Approximate values from a learned model (not simulated directly):

With ML-r²SCAN, quasi-harmonic to first order, we obtain for Mg3Sc13 [P6/m] an average linear CTE at 300 K (r2SCAN) of 11.6 ppm/°C.
With ML-r²SCAN, we obtain for the (1 0 1) surface of Mn$_{2}$Co$_{4}$SbAs [P4/mmm] a work function Φ of 4.24 eV.
With ML-r²SCAN, we obtain for a film of NbIr on AlGaN$_{2}$(000$\bar{1}$) an areal energy density of the interface of 0.94 J m-2.
Calculations on cubic VN(100) deposited on tetragonal GeO$_{2}$(100) with ML-r²SCAN+rVV10 with HSE06 band edges (remark: this method failed a lab check) yield a Schottky barrier Φ$_{n}$ of -0.06 eV.
Calculations on Ca$_{3}$Mg$_{2}$Sc$_{5}$Si$_{20}$ (calcium magnesium scandium silicide) [I$\bar{4}$m2] with ML-r²SCAN yield a predicted electronic band gap of 0.00 eV.
Calculations on a-Ge$_{18}$In$_{6}$Se$_{35}$P$_{41}$ with ML-r²SCAN+rVV10 (remark: a learned potential made the glass) yield a ΔE$_{form}$ of -0.14 eV per atom.
With an ML model of a dielectric-dependent hybrid with spin–orbit coupling, we obtain for a Pb$_{0.5}$Ca$_{0.5}$SnO$_{3}$/SrSnO$_{3}$ heterostructure, strained to LaInO$_{3}$ (001) (remark: this method failed a lab check) a conduction band discontinuity ΔE$_{c}$ (positive if higher in SrSnO$_{3}$) of -0.34 eV.
With an ML model of a dielectric-dependent hybrid with spin–orbit coupling, we obtain for a Sr$_{0.5}$Pb$_{0.5}$Zr$_{0.75}$Sn$_{0.25}$O$_{3}$/Bi$_{0.5}$La$_{0.5}$ScO$_{3}$ heterostructure, strained to KTa$_{0.5}$Sb$_{0.5}$O$_{3}$ (001) (remark: this method failed a lab check) a conduction band discontinuity ΔE$_{c}$ (positive if higher in La$_{0.5}$Bi$_{0.5}$ScO$_{3}$) of -0.31 eV.
Calculations on Pb(111)/β-NaFeO2-type MgSiN$_{2}$(100) with ML-r²SCAN+rVV10 with HSE06 band edges yield a Schottky barrier Φ$_{n}$ of 3.25 eV.
Calculations on intermetallic Hf$_{5}$Ru$_{6}$Al$_{2}$ [I4/mmm] with ML-r²SCAN yield a B$_{0}$ of 204 GPa.
With ML-r²SCAN, we obtain for Mn$_{12}$Ge$_{4}$N$_{3}$ [P4/m] a plasma energy of 2.12 eV.
With ML-r²SCAN+rVV10, we obtain for a-Si$_{0.92}$Sr$_{0.08}$O$_{0.319}$N$_{1.067}$ (remark: a learned potential made the glass) a ΔE$_{form}$ of -1.49 eV per atom.
With ML-r²SCAN, we obtain for NbNi$_{2}$Ge$_{2}$ (niobium nickel germanide) [Pmmm] a predicted electronic band gap of 0.00 eV.
With ML-r²SCAN, we obtain for LiGdH$_{2}$O [Pnma] a total (electronic + ionic) dielectric constant of 14.7.
With ML-r²SCAN, we obtain for Ta and Si on each other's sites in Ta4SiC2 [P63/mmc] (charge: 0) a site-exchange energy for two neighboring atoms of 4.17 eV.
Calculations on the (011) surface of Al2ZrO5 [Cmcm] with ML-RPBE yield a H adsorption energy (RPBE) of 0.91 eV.
With ML-r²SCAN, we obtain for the (3 3 1) surface of Pt$_{2}$As$_{2}$O$_{7}$ [Fd$\bar{3}$m] a specific surface energy of 0.69 J m-2.
With ML-r²SCAN+rVV10, we obtain for amorphous Si66La18Zr16 oxide (remark: a learned potential made the glass) a Young's modulus of 73 GPa.
Calculations on Ru with I in solid solution (500 K) with ML-r²SCAN yield a GB segregation free energy of -1.46 eV.
With ML-r²SCAN with HSE06 band edges, we obtain for Ni$_\text{Mg}$ in Mg$_{2}$GaSbN$_{4}$ [Pmn2$_{1}$] (remark: further charges may be stable) a charge-state transition level (+1/0) referenced to the VBM of 1.10 eV.
With ML-RPBE, we obtain for the (001) surface of Ti2IrGa [Cmmm] a H adsorption energy (RPBE) of -0.58 eV.
Calculations on Ga$_{3}$SbAs$_{2}$ [I$\bar{4}$m2] with ML-r²SCAN+rVV10 yield a predicted electronic band gap of 0.54 eV.
With ML-r²SCAN, we obtain for the (0 1 0) surface of MgMo$_{2}$O$_{5}$ (magnesium molybdenum oxide) [Cmcm] an ionisation energy of 5.07 eV.
Calculations on a Pd$_{3}$Al/amorphous SiO$_{2}$ stack with ML-r²SCAN (remark: a learned potential made the glass; this method failed a lab check) yield an effective work function of 4.51 eV.